A fitted model's guesses for real and hypothetical materials (not first-principles results).

Calculations on CaF12Sb2 in C2 with ML-r2SCAN+rVV10 shifted to the HSE06 gap yield a predicted absorption threshold measured from the band-gap energy of 0.22 eV.